ML estimates for possibly hypothetical materials:

[ML-r2SCAN+rVV10] (P2O5)0.227(SiO2)0.442(MgO)0.331 glass (remark: a learned potential made the glass): Young's modulus = 64 GPa
[ML-r2SCAN] Na2ZnOF2(010) slab (Cmc2_1): ionization energy = 4.68 eV
[ML-r2SCAN+U] PbP2O6 (P21/c), neutral Pb vacancy, Pb-rich: defect formation energy = 7.42 eV
[an ML model of a learned potential] Ge17Sb23Te13Se47 glass: density = 4.92 g/cm³
[ML-r2SCAN+rVV10] two-layer TiCrSe5 slab (remark: this method failed a lab check): work of separation = 0.378 J/m²
[ML-RPBE] CaCuZnGe2(100) slab (I-4m2): adsorption energy of C by RPBE = 3.31 eV
[ML-r2SCAN+rVV10] Si65B12N11H12 glass (at.%, mass density 2.479 g cm⁻³) (remark: a learned potential made the glass): formation energy = 0.06 eV/atom
[ML-r2SCAN] BaAl5Si3 (R-3c): phonon-limited resistivity at 300 K = 31.8 μΩ cm
[ML-r2SCAN+rVV10] Cs2PuI2Cl4(101) slab (C2/m): surface energy = 0.20 J/m2
[ML-r2SCAN] amorphous Fe63B28Ti9 (remark: a learned potential made the glass): density = 6.83 g/cm³
[ML-r2SCAN] (WO3)0.742(Na2O)0.258 glass (remark: a learned potential made the glass): static dielectric constant = 9.1
[ML-HSE06] CaMoGeO5 (C2/c): estimated band gap = 1.05 eV
[ML-r2SCAN+rVV10] RbCaLaBr6 (P-31c): estimated band gap = 4.56 eV
[ML-r2SCAN+rVV10] (SiO2)0.756(B2O3)0.111(BaO)0.133 glass (remark: a learned potential made the glass): density = 2.67 g/cm³
[ML-r2SCAN] TiPd2(10-10) slab (P6_3/mmc): work function = 4.34 eV
[ML-r2SCAN] Ga3GeTe5Se (P-1): mean lattice thermal conductivity with one isotope of each element at 300 K by the Boltzmann equation in r2SCAN = 1.32 W/(m K)
[ML-HSE06 + SOC] In0.25Ga0.75As0.1875Sb0.8125/InAs0.25P0.5Sb0.25 heterojunction, strained to InAs (001) (remark: this method failed a lab check): electron barrier from the first layer into the second = -0.32 eV
[ML-r2SCAN] Ge27Si16Te46Se11 glass (remark: a learned potential made the glass): static dielectric constant = 16.6
[ML-r2SCAN] NaCePu2S4(100) slab (P2/m): adsorption energy of OH by r2SCAN = -1.50 eV
[ML-r2SCAN] KAl(CN2)2 (Fm-3): hole mass = 1.90 m_e
[ML-r2SCAN] Ti3Y gate on amorphous HfO2 (remark: a learned potential made the glass; this method failed a lab check): effective work function = 3.35 eV
[ML-rev-vdW-DF2] In3Te4Au (P4/ncc): energy of formation = -0.20 eV/atom
[ML-r2SCAN] Sr2Ti5O9 (P4/mmm), neutral O vacancy, O-rich: defect formation energy = 6.04 eV
[ML-HSE06 + SOC] Zn0.5Mg0.5S0.375Se0.625/GaAs on InP(001) (remark: this method failed a lab check): hole barrier from the first layer into the second = -1.54 eV